Surrogate-model predictions

estimated HSE06 gives the copper-oxygen pair (Cu(Hf)–O(i)) in monoclinic HfO2 in P21/c (remark: shallow levels aren't counted) a transition level above valence band (+1/0) of 1.05 eV.